Crystal	Functional	Remark	Electron barrier [eV]
VB2 on AlGaN2(0001)	ML-r2SCAN with HSE06 band edges	this method failed a lab check	2.26
Sc3In on Si(001)	ML-r2SCAN with HSE06 band edges	this method failed a lab check	0.11
ScRh on AlAs (001)	ML-r2SCAN with HSE06 band edges	this method failed a lab check	0.73
ScPt on c-BN (001)	ML-r2SCAN with HSE06 band edges	this method failed a lab check	3.32
Mo2C on Si(001)	ML-r2SCAN with HSE06 band edges	this method failed a lab check	0.48
V2AlC on Ga2AsP (001)	ML-r2SCAN with HSE06 band edges	this method failed a lab check	0.89
Ta2B on Ge (001)	ML-r2SCAN with HSE06 band edges	this method failed a lab check	0.51
Rh2P on InAlAs2 (001)	ML-r2SCAN with HSE06 band edges	this method failed a lab check	0.62
IrSi on GaN (000-1)	ML-r2SCAN with HSE06 band edges	this method failed a lab check	0.58
ScNiGa2 on Si (001), with Ga segregation	ML-r2SCAN with HSE06 band edges	this method failed a lab check	0.28
TiZn3 on GaAs(110)	ML-r2SCAN with HSE06 band edges	this method failed a lab check	0.50
ScGa3 on InGaAs2(001)	ML-r2SCAN with HSE06 band edges	this method failed a lab check	-0.30
Yb on diamond (111)	ML-r2SCAN with HSE06 band edges	this method failed a lab check	4.05
CoGa3 on AlN (10-10)	ML-r2SCAN with HSE06 band edges	this method failed a lab check	2.67
LaZn on N-terminated diamond (110)	ML-r2SCAN with HSE06 band edges	this method failed a lab check	2.63
PtCoO2 on GaN (000-1)	ML-r2SCAN with HSE06 band edges	this method failed a lab check	1.47